Estimates, from a fitted model

# ML-estimated forbidden gap [eV]; ML-estimated static dielectric constant ε_s; ML-estimated fusion temperature [K]; ML-estimated Young's modulus [GPa]
ordered WSe₁.₅S₀.₅: 1.76, 12.2, 1609, 94
CuCd₂GaSe₄: 1.37, 10.5, 1302, 57
K₈P₆O₁₉: 7.39, 5.8, 1107, 39.8
Ca₃Lu₂(PO₄)₄: 7.46, 9.2, 1757, 126
RbBS₀.₁O₁.₉: 4.90, 6.0, 1073, 38.7
Cs₃Nd₂I₉: 3.39, 8.0, 959, 16.9
KAgS: 1.87, 11.0, 1075, 41.0
Ag₀.₆₄₃₅K₀.₀₀₆₅Bi₀.₄₅I₂: 1.63, 14.0, 650, 18.5
Ba4S7: 2.72, 10.1, 1389, 38.9
Ga₁.₈₇Cu₀.₁₃Se₂.₈: 1.98, 10.7, 1265, 58
Gd₃ONS₀.₀₆Se₁.₉₄: 2.39, 17.7, 1983, 102
NaHg₀.₈Zn₁.₂IO₂ (P6₂22, #180): 2.87, 8.6, 1093, 42.4
MgGeSb₂: 0.88, 14.3, 771, 52
Ga₀.₇Al₀.₃P: 2.35, 10.6, 1747, 131
K₂Na₆CeO₆: 3.31, 10.8, 1246, 80
K₀.₂₅Na₀.₇₅Sb: 0.78, 16.0, 765, 22.8
Cs₂TeCl₃F₃: 3.52, 7.1, 714, 15.0
RbCdAsSe₃: 1.94, 10.6, 828, 26.8
Ba₂SmTaS₆: 1.59, 40.0, 1898, 73
Y₃GaO₅.₈₈Se₀.₁₂: 5.06, 12.9, 2241, 174
ZnGa4Sn4Bi6Se20: 0.97, 36.8, 955, 44.7
ZnHg₂S₃ (Cmc2₁, #36): 1.35, 15.3, 1220, 58
ZrMg3NbN5: 2.36, 44.6, 2278, 291
MgAl₂P₂S₉: 3.39, 6.3, 1025, 35.0